Estimates for ideal, clean interfaces

Mg(0001)/Rb2PtC2(10-10) by ML-r²SCAN+rVV10 (remark: this method failed a lab check: work of separation) => interface separation energy 0.24 J/m2
P63/mmc Ru(10-10) on I4/mmm OsAl2(001) by ML-r²SCAN+rVV10 (remark: this method failed a lab check: work of separation) => interface separation energy 4.36 J/m2
Li3PO4(100)/Cu2ZnSiS4(110) by ML-r²SCAN+rVV10 => interface separation energy 0.39 J/m2
CaAg(010)/TbMg(110) by ML-r²SCAN+rVV10 => interface separation energy 1.1 J/m2
NdPt2(100)/AlInP2(001) [zincblende (100)] by ML-r²SCAN+rVV10 (remark: this method failed a lab check: work of separation) => interface separation energy 2.58 J/m2
Ti(10-11)/Hf(0001) by ML-r²SCAN+rVV10 => interface separation energy 4.11 J/m2
ErMg(100)/SrTl(110) by ML-r²SCAN+rVV10 => interface separation energy 1.62 J/m2
SrAg5(10-10)/ThOSe(001) by ML-r²SCAN+rVV10 (remark: this method failed a lab check: work of separation) => interface separation energy 0.99 J/m2